Surrogate-model predictions

With ML-estimated r²SCAN+rVV10, we obtain for cubic SrMg (110) on a face-centered cubic Pd (100) substrate a work of interfacial separation of 3.2 J m-2.

Calculations on β-Co (110) on a triclinic HfZrO4 (001) [baddeleyite (001)] substrate with ML-estimated r²SCAN+rVV10 (remark: this method failed a lab check: work of separation) yield a work of interfacial separation of 1.6 J m-2.